Ba21Tm6Si2RuO17 (Fd-3m) | ML-r2SCAN meta-GGA | resistivity ρ at 300 K: 114 μΩ·cm
Zr3MnN (Cmcm) | ML-DFT (PBEsol) | resistivity ρ at 300 K: 109 μΩ·cm
hexagonal AlFe3Ir15 (P6_3/mmc, hexagonal) | ML-r2SCAN meta-GGA | resistivity ρ at 300 K: 53 μΩ·cm
orthorhombic K2Na4Si3Pb9 (Pmma, orthorhombic) | ML-r2SCAN meta-GGA | resistivity ρ at 300 K: 74 μΩ·cm
cubic Li15Si4 (I-43d, cubic) | ML-r2SCAN meta-GGA | resistivity ρ at 300 K: 136 μΩ·cm
tetragonal CsCdSb (P4/nmm, tetragonal) | ML-r2SCAN meta-GGA | resistivity ρ at 300 K: 84 μΩ·cm
cubic Li3Ta4Mn4Cu21 (Fm-3m, cubic) | ML-r2SCAN meta-GGA | resistivity ρ at 300 K: 53 μΩ·cm
cubic Ti3Zn2Fe3Pt2 (Pm-3m, cubic) | ML-r2SCAN meta-GGA | resistivity ρ at 300 K: 30.1 μΩ·cm